Compound; Symmetry; Method; Lowest bulk plasmon energy [eV]
InRh6Sc5; Immm; ML-DFT-r2SCAN; 12
Co2Sn4Y3; C2/m; ML-DFT-r2SCAN; 14
CaInMgPt; Cmc21; ML-DFT-r2SCAN; 12
CaCoSn2; P4/mmm; ML-DFT-r2SCAN; 14
La2Pd6Si; C2/m; ML-DFT-r2SCAN; 11
SeTe2Y; Cmcm; ML-DFT-r2SCAN; 15
Mg3IrZn; Cmcm; ML-DFT-r2SCAN; 13
Al8BaPd4; I4/mmm; ML-DFT-r2SCAN; 15
Sc12SiGeBi46; P63mc; ML-DFT-r2SCAN; 14
InNi6Pt; P4/mmm; ML-DFT-r2SCAN; 14
Mg2Ir3CuSi4; P-4m2; ML-DFT-r2SCAN; 20
Co2Ga5; C2/m; ML-DFT-r2SCAN; 16